SiNaOx glass (Si:Na = 87:13) by ML-r²SCAN+rVV10 (remark: a learned potential made the glass) -> ρ 2.27 g/cc
HoCuO2 [R-3m], at 300 K by ML-r²SCAN -> isotopically pure κph 19.9 W/m·K
Ag6AlGaO10Si2 [Cm, #8], W_{Ga} defect by ML-r²SCAN with HSE06 band edges (remark: further charges may be stable) -> (+1/0) donor level above the valence band 1.77 eV
CrIr2O5S5W [Cm, #8] by ML-r²SCAN -> average electron effective mass 2.15 mₑ
C3Sn4Ti4(0001) surface [P-3m1, #164] by ML-r²SCAN -> F adsorption energy (r2SCAN) -0.27 eV
MoN2 [P-6m2] by ML-r²SCAN -> low-frequency dielectric constant 14.7
Ni6S14Zr7 [P3, #143], S_{Zr} defect, in the growth that favours it most by ML-r²SCAN with HSE06 band edges (remark: further charges may be stable) -> formation energy (EF = Eg/2) 2.69 eV
In0.5Al0.5As/In0.25Al0.1875Ga0.5625As heterojunction, pseudomorphic on In0.75Al0.25P(001) by ML-HSE06+SOC (remark: this method failed a lab check) -> conduction-band edge of In0.25Al0.1875Ga0.5625As above that of In0.5Al0.5As -0.20 eV
O2Ti [P2_1/c, #14], H_{i} defect by ML-HSE06 (remark: further charges may be stable) -> (+1/0) donor level above the valence band 3.34 eV
Ga3PtZr4 [Pmm2, #25] by ML-r²SCAN -> bulk modulus K 131 GPa
BaSr3Pt2F16 [P-1] by ML-r²SCAN+rVV10 (remark: without LO-TO splitting) -> highest phonon wavenumber at q = 0 (without LO–TO splitting) 605 cm⁻¹
rutile-type TiO2(101) covered by Pt(111) by ML-r²SCAN+rVV10 (remark: this method failed a lab check) -> separation work 1.13 J/m2